1. W₆H₆N₄S₂ (P2₁/c): ML-r2SCAN meta-GGA r2SCAN gap without the coupling 0.7 eV
2. Na₃Al₃O₄(OH)₄ (Cc): ML-r2SCAN meta-GGA r2SCAN gap without the coupling 4.6 eV
3. CaInCoO₄ (I4mm): ML-r2SCAN meta-GGA r2SCAN gap without the coupling 1.3 eV
4. BaSnF₆ (P-4m2): ML-r2SCAN meta-GGA r2SCAN gap without the coupling 6.3 eV
5. Cs₃RuO₃ (Cmcm): ML-r2SCAN meta-GGA r2SCAN gap without the coupling 1.0 eV
6. C₇H₉ClN₄O (P2₁2₁2₁): ML-r2SCAN meta-GGA r2SCAN gap without the coupling 3.6 eV
7. Li₅ScS₄ (Immm): ML-r2SCAN meta-GGA r2SCAN gap without the coupling 2.3 eV
8. Zn₂(CoO₃)Cl (R-3c): ML-r2SCAN meta-GGA r2SCAN gap without the coupling 1.4 eV
9. wadeite-type K₂SnSi₃O₉: ML-r2SCAN meta-GGA r2SCAN gap without the coupling 4.9 eV
10. CaY2Te4 (Fd-3m): ML-r2SCAN meta-GGA r2SCAN gap without the coupling 1.7 eV
11. Ba₂As₇I (P2₁/m): ML-r2SCAN meta-GGA r2SCAN gap without the coupling 1.4 eV
12. NaTlZrBr₆ (P-31c): ML-r2SCAN meta-GGA r2SCAN gap without the coupling 2.4 eV
13. SrCa₂BiP (P4/mmm): ML-r2SCAN meta-GGA r2SCAN gap without the coupling 0.3 eV
14. Lu₂TeO₄ (P-3m1): ML-r2SCAN meta-GGA r2SCAN gap without the coupling 0.4 eV
15. CsHf2N3 (I4/mmm): ML-r2SCAN meta-GGA r2SCAN gap without the coupling 1.7 eV
16. H₃C₃NO (Ibam): ML-r2SCAN meta-GGA r2SCAN gap without the coupling 2.7 eV